{"formula": "orthorhombic Ca3ZnAs3", "sg": "Cmce, No. 64", "xc": "ML-r2SCAN+rVV10", "estimated band gap [eV]": 0.0}
{"formula": "orthorhombic Pb5Zr2Ti3O15", "sg": "Pmm2, No. 25", "xc": "ML-G0W0 with spin-orbit coupling", "estimated band gap [eV]": 3.5}
{"formula": "P63/mmc Mg(10-10) on P63mc CdSe(11-20)", "xc": "ML-r2SCAN+rVV10 with HSE06 band edges", "remark": "this method failed a lab check", "electron barrier height [eV]": -0.2}
{"formula": "cubic Cs2LiSbCl6", "sg": "Fm-3m, No. 225", "xc": "ML-r2SCAN+rVV10", "estimated band gap [eV]": 3.2}
{"formula": "amorphous Nb24Si15Sn7Te54", "xc": "ML-r2SCAN", "remark": "a learned potential made the glass", "low-frequency dielectric constant": 20}
{"formula": "Cs4LaCe3S8", "sg": "R-3m", "xc": "ML-r2SCAN+rVV10", "conduction-band effective mass [m₀]": 0.9}
{"formula": "a-Mg22.2Si20.5O45.2N12", "xc": "ML-HSE06", "remark": "a learned potential made the glass", "estimated band gap including tail states [eV]": 4.3}
{"formula": "tetragonal CoRhAl2", "sg": "P4/mmm, No. 123", "xc": "ML-r2SCAN", "plasma energy ħω_p [eV]": 4.3}